Surrogate-model predictions

ML-predicted r²SCAN+rVV10 predicts that F-43m ZnTe(110) on R-3m TlSbTe2(10-14) has an interfacial work of separation of 0.5 J/m².

ML-predicted r²SCAN+rVV10 predicts that P21212 Pd7Se4(010) on I41md NbAs(001) has an interfacial work of separation of 3.78 J/m².